Within ML-r2SCAN+U, rhombohedral KCrTe2O6 (R3) (remark: without LO-TO splitting) is found to have a maximum zone-center phonon frequency (no LO-TO splitting) of 765 cm^-1.
cubic Gd2Te3O12 (Ia-3d) was studied in ML-DFT-r2SCAN (remark: without LO-TO splitting), where its maximum zone-center phonon frequency (no LO-TO splitting) equals 849 cm^-1.
monoclinic VNi3O5 (C2/m) was studied in ML-PBEsol+U (remark: without LO-TO splitting), where its maximum zone-center phonon frequency (no LO-TO splitting) equals 705 cm^-1.
Within ML-r2SCAN+rVV10, monoclinic PbS2O8 (C2/c) (remark: without LO-TO splitting) is found to have a maximum zone-center phonon frequency (no LO-TO splitting) of 1352 cm^-1.
Within ML-DFT-r2SCAN, Ca3CdON2 (P4/mmm) (remark: without LO-TO splitting) is found to have a maximum zone-center phonon frequency (no LO-TO splitting) of 604 cm^-1.
Within ML-HSEsol, monoclinic Zn2SeO (Cm) (remark: without LO-TO splitting) is found to have a maximum zone-center phonon frequency (no LO-TO splitting) of 490 cm^-1.
tetragonal SnSrLi2O4 (I-42m) was studied in ML-DFT-r2SCAN (remark: without LO-TO splitting), where its maximum zone-center phonon frequency (no LO-TO splitting) equals 672 cm^-1.
TmGaO3 (I41/a) was studied in ML-r2SCAN+U (remark: without LO-TO splitting), where its maximum zone-center phonon frequency (no LO-TO splitting) equals 711 cm^-1.
Within ML-DFT-r2SCAN, Ca4La6O12Te (I-43m) (remark: without LO-TO splitting) is found to have a maximum zone-center phonon frequency (no LO-TO splitting) of 561 cm^-1.
Within ML-r2SCAN+U, monoclinic TiMgGdLaO6 (Pc) (remark: without LO-TO splitting) is found to have a maximum zone-center phonon frequency (no LO-TO splitting) of 717 cm^-1.
Within ML-DFT-r2SCAN, monoclinic sodium alanate (NaAlH4) (C2/m) (remark: without LO-TO splitting) is found to have a maximum zone-center phonon frequency (no LO-TO splitting) of 1951 cm^-1.
KCa4P2I3 (R-3m) was studied in ML-DFT-r2SCAN (remark: without LO-TO splitting), where its maximum zone-center phonon frequency (no LO-TO splitting) equals 296 cm^-1.
tetragonal Cu6Be3Ge3Te8S4 (I-42m) was studied in ML-r2SCANh (remark: without LO-TO splitting), where its maximum zone-center phonon frequency (no LO-TO splitting) equals 508 cm^-1.
CaZnAs (P63/mmc) was studied in ML-DFT-r2SCAN (remark: without LO-TO splitting), where its maximum zone-center phonon frequency (no LO-TO splitting) equals 241 cm^-1.
rhombohedral NiMgO2 (R-3m) was studied in ML-r2SCAN+rVV10 (remark: without LO-TO splitting), where its maximum zone-center phonon frequency (no LO-TO splitting) equals 565 cm^-1.
Sr6SnO8 (Fm-3m) was studied in ML-r2SCAN0 (remark: without LO-TO splitting), where its maximum zone-center phonon frequency (no LO-TO splitting) equals 520 cm^-1.